Estimates from a network trained on simulations for possibly hypothetical materials.

BaPdPaS3 [P21/m, monoclinic] by ML-r2SCAN -> predicted band gap with spin-orbit coupling 0.00 eV
CsRbBAuO4 [C2/c] by ML-r2SCAN -> electron polaron binding 160 meV
KAlBr4 [P2/c, monoclinic] by ML-r2SCAN shifted to the HSE06 gap + SOC -> predicted onset above band gap 0.177 eV
cubic La2O3 (110)/KCl (110) heterojunction by ML-r2SCAN+rVV10 with HSE06 band edges -> conduction offset (film less substrate) -0.23 eV